Estimated by a model fitted to DFT

According to surrogate r²SCAN+rVV10, Sn (100) [I41/amd]/In (101) [I4/mmm] has a work of separation of 1.04 J/m².
According to surrogate r²SCAN+rVV10, InN (10-10) [P63mc]/MnO (100) [Fm-3m] has a work of separation of 1.22 J/m².
At the surrogate r²SCAN+rVV10 level, ThN (100) [Fm-3m]/AlF3 (01-12) [R-3c] (remark: this method failed a lab check: work of separation) shows a work of separation of 1 J/m².
At the surrogate r²SCAN+rVV10 level, MoSe2 (0001) [P63/mmc]/LaSF (101) [P4/nmm] shows a work of separation of 0.27 J/m².
According to surrogate r²SCAN+rVV10, NdZn (100) [Pm-3m]/GaN (10-10) [P63mc] (remark: this method failed a lab check: work of separation) has a work of separation of 2.45 J/m².
According to surrogate r²SCAN+rVV10, BaTiO3 (100) [P4mm]/Li3N (11-20) [P6/mmm] has a work of separation of 2.86 J/m².
According to surrogate r²SCAN+rVV10, WC (10-10) [P-6m2]/LaPd3 (100) [Pm-3m] has a work of separation of 3.96 J/m².
According to surrogate r²SCAN+rVV10, RbNdS2 (0001) [R-3m]/Cr2O3 (0001) [R-3c] has a work of separation of 0.61 J/m².